Sr<sub>6</sub>Fe<sub>4</sub>Ge<sub>9</sub>As<sub>3</sub>Pd<sub>13</sub> (space group P-4m2, no. 115)
functional: ML-r2SCAN
interband ε2 (0.75 eV): 42.6

Rh<sub>5</sub>Pd<sub>2</sub>Ga<sub>2</sub> (space group P-1, no. 2)
functional: ML-r2SCAN
interband ε2 (0.75 eV): 98

Nd<sub>2</sub>RhSi<sub>3</sub> (space group P6/mmm, no. 191)
functional: ML-r2SCAN
interband ε2 (0.75 eV): 26.7

V<sub>6</sub>Mo<sub>5</sub>Ru (space group Immm, no. 71)
functional: ML-r2SCAN
interband ε2 (0.75 eV): 47.1

BaAg4La4 (space group I4/mmm)
functional: ML-r2SCAN
interband ε2 (0.75 eV): 43.5

MgAl<sub>2</sub>In<sub>2</sub>Mo<sub>7</sub> (space group P-3m1, no. 164)
functional: ML-r2SCAN
interband ε2 (0.75 eV): 38.9

Fr<sub>2</sub>CoCl<sub>6</sub> (space group Fm-3m, no. 225)
functional: ML-r2SCAN+U+rVV10
interband ε2 (0.75 eV): 0.59

SrMg<sub>4</sub>Ga (space group Cmcm, no. 63)
functional: ML-r2SCAN
interband ε2 (0.75 eV): 42.8

TiTaMnC (space group I4mm, no. 107)
functional: ML-r2SCAN
interband ε2 (0.75 eV): 32.9

YMn4Al2Co5Au2 (space group R3)
functional: ML-r2SCAN
interband ε2 (0.75 eV): 36.9

BaNiIrRh (space group I4mm, no. 107)
functional: ML-r2SCAN
interband ε2 (0.75 eV): 40.9

La<sub>3</sub>Fe<sub>7</sub>Ni<sub>2</sub>Bi<sub>4</sub>Pt<sub>12</sub> (space group Cm, no. 8)
functional: ML-r2SCAN
interband ε2 (0.75 eV): 49.1